Machine-learning estimates, not calculations

Au (110) [Fm-3m]/Nb3Si (110) [P42/n] interface by ML-r²SCAN+rVV10 → W_sep 3.84 J/m2
TmAu (110) [Pm-3m]/La2O2S (0001) [P-3m1] interface by ML-r²SCAN+rVV10 (remark: this method failed a lab check: work of separation) → W_sep 1.4 J/m2
Im-3m Li(100) on R-3m RbHoO2(10-11) by ML-r²SCAN+rVV10 (remark: this method failed a lab check: work of separation) → W_sep 0.86 J/m2
Ni3C (01-12) [R-3c]/NbSb2 (001) [C2/m] interface by ML-r²SCAN+rVV10 → W_sep 3.68 J/m2
I4/m Nb5Se4(100) on Fm-3m SrF2(110) by ML-r²SCAN+rVV10 (remark: this method failed a lab check: work of separation) → W_sep 0.31 J/m2
Pnma Co2Si(001) on Pm-3m ThRh3(110) by ML-r²SCAN+rVV10 → W_sep 4.46 J/m2
Ca (111) [Fm-3m]/HfO2 (111) [Fm-3m] interface by ML-r²SCAN+rVV10 (remark: this method failed a lab check: work of separation) → W_sep 0.96 J/m2
HfTe2 (0001) [P-3m1]/Lu (10-10) [P63/mmc] interface by ML-r²SCAN+rVV10 → W_sep 1.71 J/m2
BiGaO3 (100) [Pcca]/SrCO3 (101) [Pnma] interface by ML-r²SCAN+rVV10 → W_sep 0.96 J/m2
P4/mmm FePd(001) on P4/mmm FePt(001) by ML-r²SCAN+rVV10 → W_sep 6.07 J/m2
HfB2 (10-11) [P6/mmm]/Ni (111) [Fm-3m] interface by ML-r²SCAN+rVV10 → W_sep 4.38 J/m2
Zr2Si (101) [I4/mcm]/Ga (111) [Cmce] interface by ML-r²SCAN+rVV10 → W_sep 3.14 J/m2
Pm-3n V3Sn(100) on Ibam V6Si5(010) by ML-r²SCAN+rVV10 → W_sep 4.67 J/m2
LaMg (100) [Pm-3m]/TiAl3 (001) [I4/mmm] interface by ML-r²SCAN+rVV10 → W_sep 2.54 J/m2
Ti (0001)/O-terminated PtCoO2 (0001) stack by ML-r²SCAN+rVV10 (remark: this method has passed no lab check, and failed one on pairs that react) → W_sep 6.8 J/m2
Pm-3m VIr3(100) on Pa-3 RuSe2(100) by ML-r²SCAN+rVV10 (remark: this method failed a lab check: work of separation) → W_sep 3.15 J/m2
Ni (111) [Fm-3m]/Ni3N (0001) [P6322] interface by ML-r²SCAN+rVV10 → W_sep 4.27 J/m2
I4/mcm Ta2B(001) on P4/nmm NdSF(001) by ML-r²SCAN+rVV10 (remark: this method failed a lab check: work of separation) → W_sep 2.58 J/m2
KMgF3 (110) [Pm-3m]/CaSnO3 (100) [Pnma] interface by ML-r²SCAN+rVV10 → W_sep 2.14 J/m2
Pnma SrNbO3(010) on P4/mmm Ba2Nb5O9(001) by ML-r²SCAN+rVV10 → W_sep 2.82 J/m2
InSb (100) [F-43m]/CsPbF3 (100) [Pm-3m] interface by ML-r²SCAN+rVV10 → W_sep 0.51 J/m2
K (110)/corundum-type In2O3 (01−12) stack by ML-r²SCAN+rVV10 (remark: this method failed a lab check: a work of adhesion's change between two substrates) → W_sep 0.96 J/m2
LaSn3 (111) [Pm-3m]/ZnO (0001)A [P63mc] interface by ML-r²SCAN+rVV10 (remark: this method failed a lab check: work of separation) → W_sep 2.54 J/m2
AuZn (100) [Pm-3m]/AgBr (100) [Fm-3m] interface by ML-r²SCAN+rVV10 (remark: this method failed a lab check: work of separation) → W_sep 1.09 J/m2